## KMgPuCl<sub>6</sub> (space group P-31c, trigonal)
ML-r2SCAN+rVV10 results
heat of formation: -2.4 eV/atom